ML-r2SCAN meta-GGA predicts that MoTiCP (space group P6_3mc) has an estimated band gap of 0.00 eV.
ML-r2SCAN with HSE06 band edges gives the Ge(111)/PdH interface (remark: this method failed a lab check) a barrier height ΦBn of 0.63 eV.
ML-r2SCAN+rVV10 with HSE06 band edges predicts that Al_P in Al2Ba3P4 (space group C2/c) (remark: further charges may be stable) has a (0/1+) thermodynamic transition level above the valence band edge of 0.65 eV.
ML-r2SCAN meta-GGA predicts that V on GaN(000-1) has an interfacial energy γ of -0.64 J m-2.
ML-r2SCAN meta-GGA gives MoNO2F5 (space group P1) (remark: without LO-TO splitting) a top zone-centre optical mode of 1974 1/cm.
ML-r2SCAN meta-GGA gives the (021) Zn2As2O7 surface (space group C2/m) a γ_surf of 0.64 J m-2.
ML-r2SCAN+rVV10 predicts that the (2-1-14) PdHgSeO6 surface (space group P-31c) has an E_vac − E_VBM of 7.15 eV.
ML-r2SCAN meta-GGA gives the AlSb(001)/Ni3Si interface an interfacial energy γ of 1.00 J m-2.
ML-r2SCAN+rVV10 with HSE06 band edges gives a rhombohedral Bi2Se3(0001)/cubic Cu3NbS4(110) stack a valence band step from Cu3NbS4 to Bi2Se3 of -0.41 eV.
ML-r2SCAN with HSE06 band edges predicts that Ga_Al in GaAlCu2O4 (space group P-3m1) (remark: further charges may be stable) has a (0/1+) thermodynamic transition level above the valence band edge of 0.07 eV.
ML-r2SCAN meta-GGA gives Zn4Ru2Y3 (space group C2/m) a shear elastic modulus of 31.1 GPa.
ML-r2SCAN meta-GGA predicts that a-Zr56Fe22B16Nb6 (remark: a learned potential made the glass; the modulus is about 15% above a fully relaxed glass's) has a Young modulus of 89 GPa.
ML-r2SCAN meta-GGA predicts that Zr3CeO8 (space group I-42m) has a r2SCAN electronic dielectric constant of 5.57.
ML-r2SCAN meta-GGA predicts that the (112) InPd3La2Si4 surface (space group P-4m2) has a work function of 3.87 eV.
ML-r2SCAN meta-GGA gives Pd12Mn3Hf (space group P4/mmm) an E_form of -0.49 eV/atom.
ML-r2SCAN+rVV10 predicts that amorphous In81Pb12Zn7 oxide (remark: a learned potential made the glass) has a mass density (ρ) of 7.01 g/cc.